ML-HSE06 predicts that Cr2BiTe2RuSe6 (Cmmm) has an estimated energy gap of 0.0 eV. ML-HSE06 predicts that Bi3Th4PaSe15 (R3m) has an estimated energy gap of 1.8 eV. ML-HSE06 predicts that Mg2CrO2(BO3) (Pbam) has an estimated energy gap of 4.9 eV. ML-HSE06 predicts that Sr2BPd5 (Imma) has an estimated energy gap of 0.0 eV. ML-HSE06 gives Ba2TiSiP4 (P1) an estimated energy gap of 1.1 eV. ML-HSE06 predicts that Os2IrSn (Fm-3m) has an estimated energy gap of 0.0 eV. ML-HSE06 predicts that CsLiZn3O4 (Cm) has an estimated energy gap of 3.4 eV. ML-HSE06+D3 predicts that OCuWS4 (I-4) has an estimated energy gap of 0.1 eV. ML-HSE06 gives SmZrSbO6 (P-31c) (remark: 4f levels left out) an estimated energy gap of 5.4 eV. ML-HSE06 predicts that Cs2NaLiNp2Te6 (Cmcm) has an estimated energy gap of 1.3 eV. ML-HSE06 gives CsRbB2Br8 (P-3) an estimated energy gap of 6.0 eV. ML-HSE06 predicts that LiCuSi2B12 (R3m) has an estimated energy gap of 1.8 eV. ML-HSE06 predicts that Ca2NiTeO6 (C2/m) has an estimated energy gap of 4.1 eV. ML-HSE06 gives Sm3H15Cl3MnYO3P (P21) (remark: 4f levels left out) an estimated energy gap of 3.4 eV. ML-HSE06+D3 predicts that SnAsTe (Pnna) has an estimated energy gap of 1.4 eV. ML-HSE06 gives NiOs5Te8 (F-43m) an estimated energy gap of 0.0 eV.